Estimates for ideal, clean interfaces

* film of cubic PdCu₃ (110) on SnSe (100) [Pnma]: estimated r²SCAN+rVV10 (remark: this method failed a lab check: work of separation) work of interfacial separation 1.61 J/m²
* film of tetragonal Pd₄Se (100) on rhombohedral RbHoSe₂ (101̄4): estimated r²SCAN+rVV10 (remark: this method failed a lab check: work of separation) work of interfacial separation 1.31 J/m²
* film of cubic SrHg (111) on cubic YH₂ (111): estimated r²SCAN+rVV10 work of interfacial separation 1.01 J/m²
* film of tetragonal Pt₂Si (101) on cubic Si (110): estimated r²SCAN+rVV10 (remark: this method failed a lab check: work of separation) work of interfacial separation 2.88 J/m²
* film of cubic NbRh₃ (100) on cubic Al (110): estimated r²SCAN+rVV10 work of interfacial separation 5.28 J/m²
* film of orthorhombic NiB (010) on orthorhombic CaAg (010): estimated r²SCAN+rVV10 work of interfacial separation 2.01 J/m²
* film of cubic Pt (100) on tetragonal TaAs (101): estimated r²SCAN+rVV10 work of interfacial separation 4.52 J/m²
* film of monoclinic Ni₃Sn₄ (100) on cubic HfN (100): estimated r²SCAN+rVV10 work of interfacial separation 2.83 J/m²
* film of rhombohedral Bi (011̄5) on cubic BaF₂ (111): estimated r²SCAN+rVV10 (remark: this method failed a lab check: work of separation) work of interfacial separation 0.21 J/m²
* film of hexagonal Nb₃Te₄ (101̄0) on rhombohedral GaGeTe (0001): estimated r²SCAN+rVV10 (remark: this method failed a lab check: work of separation) work of interfacial separation 0.52 J/m²
* C2/m Hf2Te(001) on P-4m2 Si3Ge(112) [diamond structure (110)]: estimated r²SCAN+rVV10 (remark: this method failed a lab check: work of separation) work of interfacial separation 1.37 J/m²
* film of cubic YZn (100) on cubic NdPt₂ (110): estimated r²SCAN+rVV10 work of interfacial separation 3.53 J/m²
* film of hexagonal Ti₅Si₃ (101̄0) on cubic VH₂ (110): estimated r²SCAN+rVV10 work of interfacial separation 4.41 J/m²
* P63/mmc Zr3Al3C5(0001) on Fm-3m Co2FeAl(100): estimated r²SCAN+rVV10 work of interfacial separation 3.83 J/m²
* film of cubic Pt (111) on monoclinic CoGe (100): estimated r²SCAN+rVV10 work of interfacial separation 3.71 J/m²
* P213 CoSi(111) on P63/mmc Mg(10-10): estimated r²SCAN+rVV10 work of interfacial separation 2.75 J/m²